# Machine-learning estimates (not calculations)

With ML-DFT (r2SCAN), we obtain for the crystalline HfNbN₂/HfO₂ interface, with 4.5 interfacial O atoms per nm² (remark: a learned potential made the glass; this method failed a lab check) an EWF of 4.4 eV.
With ML-r2SCAN+rVV10, we obtain for a body-centered cubic Mo (100)/orthorhombic BaMgF₄ (010) stack, coincidence cell 2 (remark: this method failed a lab check) a separation work of 0.7 J m⁻².
With ML-r2SCAN+rVV10, we obtain for C₂₀H₂₂O₄ (space group C2) a lattice contribution to the thermal conductivity at 300 K (directional average, single isotope per element, r2SCAN + BTE) of 1.7 W/mK.
With ML-r2SCAN+rVV10, we obtain for NaCu2Sn (space group P42/mcm) a modulus of rigidity of 25 GPa.